Estimates for ideal, clean interfaces

According to surrogate r2SCAN+rVV10, a Pnma TiSi(001)/P2_1/m Ir4Si5(100) stack has an ideal work of separation (W_sep) of 2.9 J/m2.
At the surrogate r2SCAN+rVV10 level, Fm-3m Ag(100) on F-43m NiMnSb(111) shows an ideal work of separation (W_sep) of 2.3 J/m2.
According to surrogate r2SCAN+rVV10, a P6_3/mmc Ti3Al(0001)/Pm-3m TaIr3(111) stack has an ideal work of separation (W_sep) of 5.8 J/m2.
According to surrogate r2SCAN+rVV10, a Fm-3m PaN(100)/Fd-3m ZnAl2S4(110) stack (remark: this method failed a lab check: work of separation) has an ideal work of separation (W_sep) of 1.2 J/m2.
At the surrogate r2SCAN+rVV10 level, a Fm-3m Cs2ZrCl6(110)/Pnma Sr3GeO(100) stack shows an ideal work of separation (W_sep) of 0.5 J/m2.
At the surrogate r2SCAN+rVV10 level, a P4_2/mnm IrO2(100)/P6_3mc ZnS(10-10) [4H polytype] stack (remark: this method failed a lab check: work of separation) shows an ideal work of separation (W_sep) of 0.9 J/m2.
According to surrogate r2SCAN+rVV10, a Pm-3n V3Ge(111)/R-3 MgPSe3(0001) stack (remark: this method failed a lab check: work of separation) has an ideal work of separation (W_sep) of 3 J/m2.
According to surrogate r2SCAN+rVV10, an Im-3m Li(100)/P-62m TaN(10-11) stack has an ideal work of separation (W_sep) of 2.2 J/m2.
At the surrogate r2SCAN+rVV10 level, a Pm-3n Mo3Ge(100)/Cmc2_1 MoP2(010) stack shows an ideal work of separation (W_sep) of 3.1 J/m2.
According to surrogate r2SCAN+rVV10, Cmc21 Si2N2O(110) on Fm-3m CaTe(100) has an ideal work of separation (W_sep) of 0.9 J/m2.
According to surrogate r2SCAN+rVV10, a C2/m Ni3Sn4(100)/Cmcm Y3Ge4(001) stack has an ideal work of separation (W_sep) of 2.6 J/m2.
According to surrogate r2SCAN+rVV10, Pm-3m YB6(110) on Pm-3m KMgH3(110) (remark: this method failed a lab check: work of separation) has an ideal work of separation (W_sep) of 2.2 J/m2.
According to surrogate r2SCAN+rVV10, a Fm-3m Ir(111)/I4/mcm Pt3Ge(112) stack has an ideal work of separation (W_sep) of 3.8 J/m2.
According to surrogate r2SCAN+rVV10, a P-3m1 TiSe2(0001)/P4_2/nmc HfO2(101) stack (remark: this method failed a lab check: work of separation) has an ideal work of separation (W_sep) of 0.5 J/m2.
According to surrogate r2SCAN+rVV10, a P4_2/nmc Nb4O5(201)/P6_3/mmc Zr(0001) stack has an ideal work of separation (W_sep) of 3.4 J/m2.
According to surrogate r2SCAN+rVV10, a P2_1/m Ir4Si5(001)/P2_13 PtAl(111) stack has an ideal work of separation (W_sep) of 3.9 J/m2.
At the surrogate r2SCAN+rVV10 level, a F-43m BP(110)/Pnma SnS(100) stack shows an ideal work of separation (W_sep) of 0.5 J/m2.
At the surrogate r2SCAN+rVV10 level, a Pm-3m LaPb3(110)/Fd-3m LaPt2(111) stack shows an ideal work of separation (W_sep) of 2.2 J/m2.
According to surrogate r2SCAN+rVV10, a P6_3/mmc Tc(0001)/R-3m Sb2Te3(0001) stack (remark: this method failed a lab check: work of separation) has an ideal work of separation (W_sep) of 1.8 J/m2.
According to surrogate r2SCAN+rVV10, a Fm-3m Co2FeAl(100)/Fm-3m LiF(100) stack (remark: this method failed a lab check: work of separation) has an ideal work of separation (W_sep) of 1 J/m2.
At the surrogate r2SCAN+rVV10 level, R-3m PtCoO2(01-12) on Pbam PbZrO3(100) (remark: this method failed a lab check: work of separation) shows an ideal work of separation (W_sep) of 0.8 J/m2.
According to surrogate r2SCAN+rVV10, I-42d AgGaS2(101) on Cmc21 BaMgF4(010) has an ideal work of separation (W_sep) of 0.3 J/m2.
At the surrogate r2SCAN+rVV10 level, an I4/mcm Nb5Si3(110)/P3_121 GeO2(10-11) stack (remark: this method failed a lab check: work of separation) shows an ideal work of separation (W_sep) of 3.4 J/m2.
According to surrogate r2SCAN+rVV10, an I4/mmm TiGa3(101)/P6_3/mmc Re(0001) stack has an ideal work of separation (W_sep) of 4.1 J/m2.
According to surrogate r2SCAN+rVV10, a Pm-3m ScAl3(111)/Pm-3m YAg(110) stack has an ideal work of separation (W_sep) of 2.3 J/m2.
According to surrogate r2SCAN+rVV10, I4/mmm Y2BiO2(103) on Pm-3m LaCd(100) has an ideal work of separation (W_sep) of 1.6 J/m2.
At the surrogate r2SCAN+rVV10 level, Pm-3m ZrIr3(111) on R-3m NaRhO2(0001) (remark: this method failed a lab check: work of separation) shows an ideal work of separation (W_sep) of 1 J/m2.
At the surrogate r2SCAN+rVV10 level, a R-3m LiPb(10-11)/I-42m Ag2ZnSnS4(001) stack (remark: this method failed a lab check: work of separation) shows an ideal work of separation (W_sep) of 1.4 J/m2.
At the surrogate r2SCAN+rVV10 level, Pm-3m ScPd3(100) on R-3m Sr2NBr(10-11) (remark: this method failed a lab check: work of separation) shows an ideal work of separation (W_sep) of 0.9 J/m2.
At the surrogate r2SCAN+rVV10 level, a Fm-3m ScB12(110)/Fd-3m Bi2Ir2O7(110) stack shows an ideal work of separation (W_sep) of 3.9 J/m2.
According to surrogate r2SCAN+rVV10, a P6_3/mmc K3Bi(0001)/R-3m Bi2Te2S(0001) stack has an ideal work of separation (W_sep) of 0.4 J/m2.
At the surrogate r2SCAN+rVV10 level, a P6_3/mmc Zn(0001)/Fm-3m PbTe(110) stack (remark: this method failed a lab check: work of separation) shows an ideal work of separation (W_sep) of 0.6 J/m2.